Task: estimate the ML-r2SCAN result for H2 Mg9 O20 P4 (space group P-1, no. 2).
Answer: elastic constant C33 209 GPa

Q: What does ML-r2SCAN give for Ag4 Pt1 Zn4 (space group I4/mmm, no. 139)?
A: The elastic constant C33 is 133 GPa.

Task: estimate the ML-r2SCAN result for Ag2 Rh1 Y3 (space group P4/mmm, no. 123).
Answer: elastic constant C33 115 GPa

Task: estimate the ML-r2SCAN result for Al1 In2 Ta9 (space group P4/mmm, no. 123).
Answer: elastic constant C33 246 GPa

Task: estimate the ML-r2SCAN result for Zn5Ga2MoIr6 (space group P4/mmm).
Answer: elastic constant C33 292 GPa

Task: estimate the ML-r2SCAN result for Ag1 Ba2 Ga5 Sr3 (space group P-6m2, no. 187).
Answer: elastic constant C33 58 GPa

Task: estimate the ML-r2SCAN+rVV10 result for Ca2 Ir1 P1 Sb1 (space group P4/mmm, no. 123).
Answer: elastic constant C33 211 GPa

Q: What does ML-r2SCAN give for Nb2As (space group Pnma)?
A: The elastic constant C33 is 310 GPa.

Task: estimate the ML-r2SCAN result for LaZn2Al3 (space group P1).
Answer: elastic constant C33 136 GPa

Q: What does ML-r2SCAN+U give for Hf1 Mn2 O6 (space group C2/m, no. 12)?
A: The elastic constant C33 is 352 GPa.

Task: estimate the ML-r2SCAN result for Hf1 O6 Sc1 (space group P4/mmm, no. 123).
Answer: elastic constant C33 201 GPa

Q: What does ML-r2SCAN give for La3ZrTa5Mn4V (space group R-3m)?
A: The elastic constant C33 is 130 GPa.

Task: estimate the ML-r2SCAN result for Mo7 S16 Ti1 (space group Cm, no. 8).
Answer: elastic constant C33 62 GPa

Q: What does ML-r2SCAN give for Ba1 Ni1 O7 V2 (space group Pnma, no. 62)?
A: The elastic constant C33 is 117 GPa.

Q: What does ML-r2SCAN give for Sn6 Ti1 Y1 (space group Pmm2, no. 25)?
A: The elastic constant C33 is 114 GPa.

Task: estimate the ML-r2SCAN result for Fe3 Ge5 Pd5 Ru2 (space group P-6m2, no. 187).
Answer: elastic constant C33 237 GPa

Task: estimate the ML-r2SCAN result for C2 Ir1 N2 Sc1 Y2 (space group P-4m2, no. 115).
Answer: elastic constant C33 380 GPa

Q: What does ML-r2SCAN+U+rVV10 give for C6H10MnNiO11 (space group Cc, no. 9)?
A: The elastic constant C33 is 53 GPa.

Task: estimate the ML-r2SCAN+rVV10 result for C8H9ClO2 (space group Pbam, no. 55).
Answer: elastic constant C33 24 GPa

Task: estimate the ML-r2SCAN result for B2 C1 Ni2 Sm1 (space group I4/mmm, no. 139).
Answer: elastic constant C33 293 GPa

Q: What does ML-r2SCAN give for Sc5OsIn4 (space group P4/mmm)?
A: The elastic constant C33 is 103 GPa.

Q: What does ML-r2SCAN+rVV10 give for I10H12Te10Se8 (space group P21/m)?
A: The elastic constant C33 is 27 GPa.

Q: What does ML-r2SCAN give for Ba2Au5Ga3 (space group P-4m2)?
A: The elastic constant C33 is 90 GPa.

Q: What does ML-r2SCAN give for Ca1 La1 Sn6 (space group P4/mmm, no. 123)?
A: The elastic constant C33 is 79 GPa.

Q: What does ML-r2SCAN give for Au2 Nb1 Te1 (space group P4/mmm, no. 123)?
A: The elastic constant C33 is 107 GPa.

Q: What does ML-r2SCAN give for Nb8W5Ir3 (space group Pmmm)?
A: The elastic constant C33 is 425 GPa.

Q: What does ML-r2SCAN give for LaAlSi2 (space group Cmcm)?
A: The elastic constant C33 is 146 GPa.

Q: What does ML-r2SCAN give for N6 Sr3 Ta1 Zr2 (space group C2/m, no. 12)?
A: The elastic constant C33 is 335 GPa.

Task: estimate the ML-r2SCAN result for YAl2AgC (space group P4/mmm).
Answer: elastic constant C33 242 GPa

Q: What does ML-r2SCAN give for Ac3 La1 O2 S4 (space group C2, no. 5)?
A: The elastic constant C33 is 108 GPa.

Q: What does ML-r2SCAN+U give for Cu2 K2 O9 Se3 (space group C2/m, no. 12)?
A: The elastic constant C33 is 52 GPa.

Task: estimate the ML-r2SCAN result for Fe1 In1 Sn1 (space group P4/nmm, no. 129).
Answer: elastic constant C33 127 GPa